According to ML-r2SCAN, Mo₃Ga on β-Ga₂O₃(010) has an interface energy E_int of 2.00 J/m2. At the ML-PBEsol level, the (010) surface of PdCa3 (Cmcm) shows a work function φ of 2.80 eV. At the ML-r2SCAN+rVV10 level, F-43m SiC(111)B on P63/mmc Cr2AlC(0001) (remark: this method failed a lab check) shows a work per unit area to separate the interface into two free surfaces of 5.50 J/m2. At the ML-r2SCAN level, TiRhSi (Pnma) shows a predicted band gap Eg of 0.00 eV. At the ML-PBEsol level, Ta₈Mn (310) (C2/m) shows a work function φ of 4.75 eV. At the ML-r2SCAN+rVV10 level, Ba₅Al₂P₆ (Pbam) shows a hole effective mass mp* of 0.79 m₀. According to ML-r2SCAN, Ag3Sn6Al (R3m) has a predicted band gap Eg of 0.00 eV. At the ML-r2SCAN+rVV10 level, the Fe₂SbTe₂ homobilayer (remark: this method failed a lab check) shows an energy per unit area required to separate the layers of 0.382 J/m2. At the ML-HSE06 level, melt-quenched amorphous As₀.₁₆Sb₀.₂₁Te₀.₃₉S₀.₂₄ (remark: a learned potential made the glass) shows a predicted bandgap without tail states of 1.51 eV. According to ML-r2SCAN+rVV10, Bi₂GeS₅ (Cmc2₁) has a formation enthalpy of -0.38 eV per atom. According to ML-r2SCAN, Pd₅Ag₄Au (P4/mmm) has a shear modulus μ of 40.7 GPa. According to ML-PBEsol, PtAu₅As (P4/mmm) has a shear modulus μ of 23.9 GPa. According to ML-r2SCAN, Rb₅SrYZn₆WO₁₄ (C2) (temperature: 300) has an isotropic average of the lattice thermal conductivity tensor at 300 K without isotopic disorder (phonon Boltzmann equation, r2SCAN meta-GGA) of 1.33 W/(m K). At the ML-r2SCAN+rVV10 level, amorphous Al59Si37K4 oxide (remark: a learned potential made the glass) shows a mass density (ρ) of 2.69 g cm⁻³. According to ML-r2SCAN with HSE06's shift, melt-quenched amorphous Sc₀.₆₈Ta₀.₃₂O₁.₈₂ (remark: a learned potential made the glass; this method failed a lab check) has a predicted Tauc optical gap of 5.01 eV. According to ML-HSE06, the Fᵢ defect in Hg₃TeS₂F₆ (P3̄m1) (remark: further charges may be stable) has a charge-state transition level (0/1−) referenced to the VBM of 0.85 eV. At the ML-r2SCAN+rVV10 level, LiGa₂SbSe₂ (001) (I4̄m2) shows an ionization potential of 3.99 eV. At the ML-DD-RSH-CAM level, O on F's site in Lu2Sn2RhF17 (P-3m1) (remark: further charges may be stable) shows a charge-state transition level (0/1−) referenced to the VBM of 5.90 eV. According to ML-r2SCAN, NdSc(BH₄)₆ (P2) has a hole effective mass mp* of 2.52 m₀. According to ML-HSE06, the Yb_In defect in InSb (indium(III) antimonide) (F4̄3m) (remark: further charges may be stable) has a charge-state transition level (1+/0) referenced to the VBM of 0.01 eV. At the ML model of a dielectric-dependent hybrid + SOC level, the β-Al₀.₅In₀.₅GaO₃/β-Al₀.₅Ga₁.₅O₃ interface, pseudomorphic on β-Al₁.₂₅In₀.₂₅Ga₀.₅O₃(2̄01) (remark: this method failed a lab check) shows a valence band step from the second layer to the first layer of 0.47 eV. According to ML-HSE06 + SOC, the GaAs₀.₁₂₅Sb₀.₈₇₅/In₀.₃₁₂₅Al₀.₆₈₇₅P interface, pseudomorphic on GaAs(001) (remark: this method failed a lab check) has a valence band step from the second layer to the first layer of 1.83 eV. According to ML-r2SCAN, LiSr₂TcN₄ (101̄) (P2₁/m) has an ionization potential of 3.14 eV. At the ML-HSE06 + SOC level, Al0.5625Ga0.4375As0.125P0.875/GaP on InP(110) (remark: this method failed a lab check) shows a conduction band step from the first layer to the second layer of -0.16 eV. According to ML-r2SCAN, BaScMoO₆ (Pm3̄m) has a formation enthalpy of -2.63 eV per atom. According to ML-r2SCAN+rVV10, a dilute La impurity in Sb (antimony) (R3̄m) has a ΔH_sol (elemental solute reference) of -1.26 eV. At the ML-r2SCAN level, the V_Ni (q = 0) defect in Y₂MgNi₂ (P4/mbm) (Ni-rich) shows an E_form of 0.67 eV. At the ML-r2SCAN+rVV10 level, the LiReS₂F₄ homobilayer (remark: this method failed a lab check) shows an energy per unit area required to separate the layers of 0.264 J/m2. According to ML-r2SCAN, SrFeVAs2 (I-4m2) has a plasma energy ħω_p of 1.70 eV. At the ML-r2SCAN level, Ca₂Mg₅Mn₃In₁₀ (I4/mcm) shows a predicted band gap Eg of 0.00 eV. At the ML-HSE06 level, the (100) surface plane of GeTe (germanium monotelluride) (Fm3̄m) (from the bulk band edges) shows an ionization potential of 4.26 eV. At the ML-r2SCAN level, Ni₅Ag₆ (Immm) shows a plasma energy ħω_p of 4.71 eV.